A fitted model's guesses for known or invented materials (not first-principles results).

ML-r2SCAN+U run on NiSbBO5 (C2/c) (remark: without LO-TO splitting) finished: top zone-centre optical mode = 1015 cm⁻¹
an ML model of a dielectric-dependent hybrid + spin-orbit coupling run on KTaO3/LaAl0.5Ga0.5O3 on BaTiO3(001) (remark: this method failed a lab check) finished: barrier height for holes going from the first layer to the second layer = -0.20 eV
ML-DFT (r2SCAN) run on magnesium mercury zinc sulfide MgHg8Zn3S12 (Fmm2, #42) finished: elastic shear modulus = 18.4 GPa
ML-DFT (r2SCAN) run on Cd3Pb on amorphous ZrO2 (remark: a learned potential made the glass; this method failed a lab check) finished: effective work function = 3.98 eV
ML-DFT (r2SCAN) run on intermetallic DyMnAu(001) (P4/nmm, #129) finished: work function φ = 3.08 eV
ML-DFT (r2SCAN) run on a-ZrO2–Al3Mo interface, interfacial oxygen 7 nm⁻² (remark: a learned potential made the glass; this method failed a lab check) finished: effective work function = 3.63 eV
ML-hybrid DFT (HSE06) run on amorphous Si70Al23Y7 oxynitride with 13% N (remark: a learned potential made the glass) finished: estimated E_g including tail states = 4.99 eV
ML-DFT (r2SCAN) run on silver (Ag) (P6/mmm, #191), Ge in dilute solid solution finished: ΔH_sol (elemental solute reference) = 0.43 eV
ML-r2SCAN+rVV10 with HSE06 band edges run on gold(111)/K2PtS2(011) (remark: this method failed a lab check) finished: barrier height Φ_Bn = 1.46 eV
ML-RPBE run on technetium telluride TcTe (Pmma, #51), (100) facet finished: DFT-RPBE OH adsorption energy = 1.00 eV
ML-DFT (r2SCAN) run on hafnium cobalt iridium arsenide Hf2CoIrAs2 (Pm, #6) finished: hole mass = 0.59 m0
ML-r2SCAN+rVV10 with HSE06 band edges run on bismuth(01-12)/sodium bismuthate (0001) (remark: this method failed a lab check) finished: barrier height Φ_Bn = -0.42 eV